rhombohedral Sc6WO12 (space group R-3, no. 148), T/K = 300 by ML-r2SCAN meta-GGA => isotopically pure lattice thermal conductivity 5.6 W/(m K)
CsSc3S5 (space group C2/m), temperature: 300 by ML-r2SCAN+rVV10 => mean lattice thermal conductivity with one isotope of each element at 300 K by the Boltzmann equation in r2SCAN 2.42 W/(m K)
H2C2O (space group P2/c), at 300 K by ML-r2SCAN meta-GGA => isotopically pure lattice thermal conductivity 2.63 W/(m K)
K2CdGeTe4 (space group I-42m), at 300 K by ML-r2SCAN+rVV10 => isotopically pure lattice thermal conductivity 1.06 W/(m K)
orthorhombic Ca7HfN6 (space group Ibam, no. 72) by ML-r2SCAN meta-GGA => mean lattice thermal conductivity with one isotope of each element at 300 K by the Boltzmann equation in r2SCAN 3.5 W/(m K)
InGeAsO6 (space group P-31c) by ML-r2SCAN meta-GGA => mean lattice thermal conductivity with one isotope of each element at 300 K by the Boltzmann equation in r2SCAN 17.9 W/(m K)
monoclinic Sr2InReO6 (space group P2_1/c, no. 14) by ML-r2SCAN meta-GGA => mean lattice thermal conductivity with one isotope of each element at 300 K by the Boltzmann equation in r2SCAN 3.3 W/(m K)
orthorhombic K2Li2HfO4 (space group Cmce, no. 64) by ML-r2SCAN meta-GGA => mean lattice thermal conductivity with one isotope of each element at 300 K by the Boltzmann equation in r2SCAN 1.41 W/(m K)
orthorhombic Ba3SrPo3C2O13 (space group Pmn2_1, no. 31) by ML-r2SCAN meta-GGA => mean lattice thermal conductivity with one isotope of each element at 300 K by the Boltzmann equation in r2SCAN 0.89 W/(m K)
monoclinic Rb3MnO3 (space group P2_1/c, no. 14), T/K = 300 by ML-r2SCAN+U => isotopically pure lattice thermal conductivity 1.03 W/(m K)
monoclinic Sr2GaMoO6 (space group P2_1/c, no. 14), T/K = 300 by ML-r2SCAN+U => isotopically pure lattice thermal conductivity 3.5 W/(m K)
orthorhombic La2LiGaS5 (space group Cmc2_1, no. 36), T/K = 300 by ML-r2SCAN+rVV10 => isotopically pure lattice thermal conductivity 2.29 W/(m K)